Machine-learning estimates, not calculations

ML-estimated r2SCAN+rVV10 predicts that the cubic GaAs(100)/tetragonal SrWO<sub>4</sub>(001) interface has an interfacial work of separation of 0.8 J/m². ML-estimated r2SCAN+rVV10 predicts that the interface between Sr(111) and diamond-structured C(111) (remark: this method failed its lab check) has an interfacial work of separation of 1.36 J/m². ML-estimated r2SCAN+rVV10 predicts that the L12 NbRh<sub>3</sub>(110)/orthorhombic AlInN<sub>2</sub>(100) [wurtzite (11-20)] interface (remark: this method failed a lab check: work of separation) has an interfacial work of separation of 3.22 J/m². ML-estimated r2SCAN+rVV10 gives the orthorhombic Ag<sub>2</sub>SeO<sub>4</sub>(011)/rhombohedral CuAlO<sub>2</sub>(01-12) interface an interfacial work of separation of 1.13 J/m².